Crystal & Space group & Functional & R(650 nm) [%] \\
\hline
Ni9 Sn2 Te1 & P4/mmm & ML-r²SCAN & 68.1 \\
Ba1 In2 Rh2 & Immm & ML-r²SCAN & 55.1 \\
Ga4 K3 Pd1 & Pmmn & ML-r²SCAN & 46.8 \\
Ag1 Al2 Mg4 Pd1 & R3m & ML-r²SCAN & 64.1 \\
AgGa4Al3 & C2/m & ML-r²SCAN & 86.9 \\
Cu1 Fe1 Pd2 & P4/mmm & ML-r²SCAN & 65.9 \\
Ca1 In8 Mg3 & P3m1 & ML-r²SCAN & 81.1 \\
Ga1 Ru2 Y2 & C2/c & ML-r²SCAN & 55.3 \\
V1 W7 & R-3m & ML-r²SCAN & 58.0 \\
Al4 La1 Mn7 Si8 & P3m1 & ML-r²SCAN & 49.7 \\
Ba2 Co1 Fe3 Ge1 Si3 & I4/mmm & ML-r²SCAN & 46.1 \\
Ag1 Si2 & Cmce & ML-r²SCAN & 52.7 \\